Estimated by a model fitted to DFT

ML-predicted HSE06 hybrid DFT predicts that C in an interstitial position adjacent to Sb on the Al site in AlN (remark: shallow levels aren't counted) has a (1+/0) donor level above the valence band of 2.36 eV.